Sr3AlH5Cl4 (space group Cmc21)
functional: ML-r2SCAN shifted to the HSE06 gap
Abbe value: 35.0

C12H16N4NiO4S (space group C2/c)
functional: ML-r2SCAN+rVV10 shifted to the HSE06 gap
Abbe value: 33.9

CaN2I2 (space group C2/m)
functional: ML-r2SCAN+rVV10 shifted to the HSE06 gap
Abbe value: 30.3

CdRhF4 (space group P21/c)
functional: ML-r2SCAN shifted to the HSE06 gap
Abbe value: 10.8